Surrogate-model predictions (not first-principles results):

formula	symmetry	system	functional	remark	result
Ta₃O₇F	Cmmm	-	ML-r2SCAN meta-GGA	-	electron band mass 0.62 m0
Zn₄Gd₄O₁₁	Pm	-	ML-HSE06, on the structure from r²SCAN	-	high-frequency dielectric constant (HSE06) 4.37
67Bi₂O₃·33P₂O₅ glass	-	-	ML-r2SCAN meta-GGA	a learned potential made the glass	DC dielectric constant 20.5
La4Co2Sn	Cc	-	ML-r2SCAN meta-GGA	-	shear modulus of elasticity 17.3 GPa
Pb₇InLi₇Cs₈Se₁₆	P6₃/m	-	ML-r2SCAN meta-GGA	-	high-frequency relative permittivity 5.74
InTeSF₃	P4₂/n	-	ML-r2SCAN meta-GGA	-	electron band mass 0.71 m0
Ca₂Sr₃Li₄Sb₂Te₄	P-3m1	neutral Te-site vacancy (V(Te)), Te-rich	ML-r²SCAN+rVV10	-	defect formation energy 4.70 eV
AlMgBiS₄	P4/nnc	-	ML-r2SCAN meta-GGA	-	electronic dielectric permittivity ε_el (r2SCAN meta-GGA) 6.65
AlCs₃O₃	C2/m	-	ML-HSE06 hybrid DFT	-	predicted VBM–CBM gap 4.19 eV
Ge₅₀Te₂₄Se₆S₂₀ glass	-	-	ML-r2SCAN meta-GGA	a learned potential made the glass	DC dielectric constant 24.5
AuScSb₂(100) surface	Cm	-	ML-r2SCAN meta-GGA	-	surface energy per unit area 0.57 J/m²
NaCsO	I4/mmm	interstitial Na (Naᵢ)	ML-HSE06 hybrid DFT	further charges may be stable	transition level ε(+/0) measured from the VBM 3.09 eV
Ga₁₂InLu₂Si₅	P4/mbm	-	ML-r2SCAN meta-GGA	-	predicted VBM–CBM gap 0.00 eV
amorphous Ga67La33 oxide	-	-	ML-r2SCAN meta-GGA	a learned potential made the glass	E_form -2.71 eV atom⁻¹
Ru₂ThBa₃O₉(20-1) surface	C2/c	from the bulk band edges	ML-r2SCAN meta-GGA	-	E_vac − E_VBM 2.89 eV
Sr0.5Ca0.5HfO3/K0.5Ag0.5SbO3 on LaSc0.5In0.5O3(001)	-	-	an ML model of a dielectric-dependent hybrid+SOC	this method failed a lab check	CBO (second layer − the first layer) -4.04 eV
Zr4N3S	P63/mmc	-	ML-r2SCAN meta-GGA	-	predicted VBM–CBM gap 0.00 eV
Ba0.5Pb0.5Zr0.25Ti0.75O3/CaZrO3 on KNbO3(001)	-	-	an ML model of a dielectric-dependent hybrid+SOC	this method failed a lab check	CBO (second layer − the first layer) 2.31 eV
In0.1875Ga0.8125As0.6875Sb0.3125/Cd0.5625Mg0.4375S0.25Se0.75 on In0.25Ga0.75As(001)	-	-	ML-HSE06+SOC	this method failed a lab check	VBO (first layer − the second layer) 1.66 eV
Rh₃LiCs₂F₁₂(11-20) surface	R-3m	from the bulk band edges	ML-HSE06 hybrid DFT	-	E_vac − E_VBM 7.44 eV
Al₂GeSe	I-42d	substitutional vanadium impurity at the Al site, at the allowed chemical potentials that minimize its formation energy	ML-r²SCAN with HSE06 band edges	further charges may be stable	formation energy with the Fermi level at midgap 2.28 eV
Mg₂SrAs₂	P-3m1	-	ML-r²SCAN and r²SCAN+rVV10	-	ε_s 13.0
Mg₂In₂S₅ bilayer	-	-	ML-r²SCAN+rVV10	this method failed a lab check	interfacial work of separation 0.325 J/m²
81TiO₂·11.3Ta₂O₅·7.7Al₂O₃ glass	-	-	ML-r²SCAN+rVV10	a learned potential made the glass	density 4.81 g/cc
SrCu6As4	I4/mmm	(110) surface	ML-r2SCAN meta-GGA	-	work function 4.38 eV
Bi₅AuBa₈	I-4	-	ML-r2SCAN meta-GGA	-	ε_s 21.6
VNi₁₅Si₈O₃₂	Cm	neutral O-site vacancy (v(O)), O-rich	ML-r²SCAN+U	-	defect formation energy 5.16 eV
AlSr₂BaO₄F	I4/mcm	F-site vacancy (V(F))	ML-HSE06 hybrid DFT	further charges may be stable	acceptor ionization energy (0/−) 4.82 eV
Be₃MgO₄	P1	-	ML-r²SCAN+rVV10	-	predicted VBM–CBM gap 6.22 eV
Ru₄HfSb₁₂(110) surface	Im-3	-	ML-DFT (PBEsol)	-	work function 4.55 eV
Fe₂Hf₅NdSb₃P₂	I4/mmm	-	ML-r2SCAN meta-GGA	-	E_form -0.87 eV atom⁻¹
GaBeAsTe(11-20) surface	P6₃mc	-	ML-r2SCAN meta-GGA	-	E_vac − E_VBM 5.30 eV